ML estimates for materials that may not exist (not simulated directly)

- Fe12Pd3AuSeS3 (P3m1), neutral palladium-site vacancy, at the Pd-rich extreme: ML-DFT-r2SCAN defect formation enthalpy ΔHf 1.21 eV
- SrRaMgN2 (Cmc2_1), neutral radium-site vacancy, at the Ra-rich extreme: ML-r²SCAN+rVV10 defect formation enthalpy ΔHf 3.35 eV
- SrMnGeO4 (Pnma), neutral O vacancy, O-rich: ML-r²SCAN+U defect formation enthalpy ΔHf 3.99 eV
- Na2CaHf2N4 (R-3m), neutral nitrogen-site vacancy, at the N-rich extreme: ML-DFT-r2SCAN defect formation enthalpy ΔHf 3.40 eV
- CdTi3O6 (R3), neutral O vacancy, O-rich: ML-DFT-r2SCAN defect formation enthalpy ΔHf 5.31 eV
- MgGe2Cd2Se5 (I-4m2), neutral selenium-site vacancy, at the Se-rich extreme: ML-r²SCAN+rVV10 defect formation enthalpy ΔHf 2.58 eV
- Nb3C3Sb (P21/m), neutral C vacancy, C-rich: ML-DFT-r2SCAN defect formation enthalpy ΔHf 0.49 eV
- ZnH2CPO6 (C2/m), neutral hydrogen-site vacancy, at the H-rich extreme: ML-r²SCAN+U defect formation enthalpy ΔHf 3.02 eV